Estimated by a model fitted to DFT

{"formula": "Fm-3m Au(111) on P213 CoSi(110)", "xc": "surrogate r2SCAN+rVV10", "work of separation per unit area [J m⁻²]": 2.43}
{"formula": "film of orthorhombic TiSi (210) on cubic HoRh (110)", "xc": "surrogate r2SCAN+rVV10", "work of separation per unit area [J m⁻²]": 2.77}
{"formula": "film of cubic PaAs (100) on hexagonal YbSi2 (11-20)", "xc": "surrogate r2SCAN+rVV10", "work of separation per unit area [J m⁻²]": 1.57}
{"formula": "film of monoclinic NbSb2 (20-1) on rhombohedral Bi2Te2Se (0001)", "xc": "surrogate r2SCAN+rVV10", "remark": "this method failed a lab check: work of separation", "work of separation per unit area [J m⁻²]": 0.37}
{"formula": "film of orthorhombic RuB2 (110) on orthorhombic CsO (011)", "xc": "surrogate r2SCAN+rVV10", "remark": "this method failed a lab check: work of separation", "work of separation per unit area [J m⁻²]": 0.7}
{"formula": "Fd-3m LaPt2(110) on Fm-3m ThO2(110)", "xc": "surrogate r2SCAN+rVV10", "remark": "this method failed a lab check: work of separation", "work of separation per unit area [J m⁻²]": 1.54}
{"formula": "film of orthorhombic InS (010) on orthorhombic AgCuS (001)", "xc": "surrogate r2SCAN+rVV10", "work of separation per unit area [J m⁻²]": 0.96}
{"formula": "film of trigonal Sb2Te (0001) on trigonal Sm2O2S (0001)", "xc": "surrogate r2SCAN+rVV10", "remark": "this method failed a lab check: work of separation", "work of separation per unit area [J m⁻²]": 0.4}
{"formula": "I4/mmm Rb2CaH4(001) on P-4m2 InGaP2(001) [zincblende (100)]", "xc": "surrogate r2SCAN+rVV10", "work of separation per unit area [J m⁻²]": 0.61}
{"formula": "film of rhombohedral CuRhO2 (10-11) on orthorhombic SiSe2 (010)", "xc": "surrogate r2SCAN+rVV10", "work of separation per unit area [J m⁻²]": 0.43}
{"formula": "film of tetragonal Mo5Ge3 (110) on cubic Rb2Se (111)", "xc": "surrogate r2SCAN+rVV10", "remark": "this method failed a lab check: work of separation", "work of separation per unit area [J m⁻²]": 0.47}
{"formula": "Cmcm NiB(111) on P4/nmm InBi(001)", "xc": "surrogate r2SCAN+rVV10", "work of separation per unit area [J m⁻²]": 0.78}